C24H34O6 (C2) | ML-r²SCAN+rVV10 shifted to the HSE06 gap | refractive index n (λ → ∞): 1.6
monoclinic V2WO8 (#4) | ML-r²SCAN+U+rVV10 shifted to the HSE06 gap | refractive index n (λ → ∞): 2.3
triclinic Nb2MoO8 (#1) | ML-r²SCAN shifted to the HSE06 gap | refractive index n (λ → ∞): 2.2
Na2SbF6 (C2/m) | ML-r²SCAN shifted to the HSE06 gap | refractive index n (λ → ∞): 1.50